Estimates, from a fitted model

For each compound: ML-estimated refractive index; ML-estimated thermal conductivity [W/m·K]; ML-estimated Debye θ [kelvin]
Al3AgO5: 1.9, 7.3, 585
Ba5V3Te12Cl: 3.1, 0.51, 152
Hg3WO6: 2.3, 1.6, 181
Li3TlC6N6: 1.5, 2.1, 174
AgH6IO7: 1.7, 1.0, 259
K2H2S0.6W0.4O5 (P21): 1.5, 1.0, 267
NiMo2O5: 2.5, 6.0, 422
Zn2AsNaO5: 1.7, 3.0, 385
SrNdGaO4: 2.0, 2.8, 460
Cd(TaO3)2 (P-31m): 2.2, 3.7, 381
Ni0.65Cr0.35Al2O4: 1.9, 5.8, 770
Si4.008As2.8324Sb0.0876: 4.0, 6.6, 369
Ru0.99Pd0.01S2: 3.7, 19, 545
(NH4)2TeBr4: 2.0, 0.8, 173
MgTiSe3 (No. 194): 3.3, 1.1, 258
Ga4Bi6O15: 2.3, 1.7, 297
AgYO2: 2.1, 6.7, 304
Sm2S4O11: 1.7, 1.7, 290
CeMg3P3: 3.3, 3.2, 388
AsGe4NO5: 2.0, 4.1, 364
Ba2O(SeO4): 1.8, 1.6, 293
HgP2C2: 2.3, 4.9, 174
NaHgBr3(H2O)2: 1.8, 0.65, 152
Tl3PtI5: 2.8, 0.40, 98.0